Estimates from a network trained on simulations for known or invented materials:

Ti on AlGaAs2(001) | ML-r2SCAN meta-GGA | interfacial energy γ: -0.70 J/m²
WIr3 on a GaP (110) substrate | ML-r2SCAN meta-GGA | interfacial energy γ: 1.24 J/m²
Zr5Pb3 on an AlP (110) substrate | ML-r2SCAN meta-GGA | interfacial energy γ: 0.08 J/m²
Sc5Si3 on a GaN (10-10) substrate | ML-r2SCAN meta-GGA | interfacial energy γ: -0.20 J/m²